Values estimated by a neural network for known or invented materials

We ran an ML model of a dielectric-dependent hybrid with spin–orbit coupling on the interface of lanthanum scandate with lead metastannate (substrate: La0.5Y0.5LuO3(001)) (remark: this method failed a lab check) and found that its valence-band edge of LaScO3 above that of PbSnO3 is -0.48 eV. When the interface of potassium tantalate with BaHfxGe1−xO3 (x = 0.75) (substrate: PbSnO3(001)) is calculated with an ML model of a dielectric-dependent hybrid with spin–orbit coupling (remark: this method failed a lab check), the valence-band edge of KTaO3 above that of BaHf0.75Ge0.25O3 is 0.28 eV. We ran an ML model of a dielectric-dependent hybrid with spin–orbit coupling on the interface of potassium metaantimonate with strontium hafnate (substrate: LaScO3(001)) (remark: this method failed a lab check) and found that its valence-band edge of KSbO3 above that of SrHfO3 is 0.12 eV. We ran an ML model of a dielectric-dependent hybrid with spin–orbit coupling on the interface of LaAlxY1−xO3 (x = 0.5) with barium titanate (substrate: LaAlO3(001)) (remark: this method failed a lab check) and found that its valence-band edge of LaAl0.5Y0.5O3 above that of BaTiO3 is -0.28 eV. When the interface of Ba0.5Ca0.5Zr0.5Hf0.5O3 with strontium zirconate (substrate: Sr0.5Pb0.5Hf0.75Ge0.25O3(001)) is calculated with an ML model of a dielectric-dependent hybrid with spin–orbit coupling (remark: this method failed a lab check), the valence-band edge of Ba0.5Ca0.5Zr0.5Hf0.5O3 above that of SrZrO3 is 0.01 eV. We ran an ML model of a dielectric-dependent hybrid with spin–orbit coupling on the interface of sodium antimonate with calcium zirconate (substrate: SrTiO3(001)) (remark: this method failed a lab check) and found that its valence-band edge of NaSbO3 above that of CaZrO3 is -0.53 eV. When the interface of β-Al0.75In0.5Ga0.75O3 with β-Ga2O3 (substrate: β-Al0.25In0.25Ga1.5O3(001)) is calculated with an ML model of a dielectric-dependent hybrid with spin–orbit coupling (remark: this method failed a lab check), the valence-band edge of β-Al0.75In0.5Ga0.75O3 above that of β-Ga2O3 is 0.04 eV. When the interface of SrHfxTi1−xO3 (x = 0.5) with SrxPb1−xTiO3 (x = 0.5) (substrate: LaInO3(001)) is calculated with an ML model of a dielectric-dependent hybrid with spin–orbit coupling (remark: this method failed a lab check), the valence-band edge of SrHf0.5Ti0.5O3 above that of Sr0.5Pb0.5TiO3 is -0.96 eV.